Q: What does ML-r²SCAN give for Ag$_2$Cr$_3$Ti$_3$ (Pca2$_1$, no. 29)?
A: The imaginary part of the interband dielectric function at 5 eV is 7.28.

Task: estimate the ML-r²SCAN result for MnGa$_5$Ti$_2$ (Pbam, no. 55).
Answer: imaginary part of the interband dielectric function at 5 eV 14.8

Q: What does ML-r²SCAN give for Zr$_2$Si$_2$TeS (P4mm, no. 99)?
A: The imaginary part of the interband dielectric function at 5 eV is 12.5.

Task: estimate the ML-r²SCAN result for Zr3ZnS3 (C2/m).
Answer: imaginary part of the interband dielectric function at 5 eV 6.08